Surrogate-model predictions

When Ag on Hf's site next to W on Hf's site in monoclinic HfO2 in P21/c is calculated with ML-estimated HSE06 hybrid DFT, the binding energy of the complex for Ag_Hf^2- + W_Hf^2+ ⇌ (Ag_Hf-W_Hf)^0 (energy cost of separating the pair) is 1.28 eV.

When the N_O-Ga_Al associate in theta-Al2O3 is calculated with ML-HSE06 hybrid DFT (remark: shallow levels aren't counted), the trap level Et − Ev (0/-) is 2.53 eV.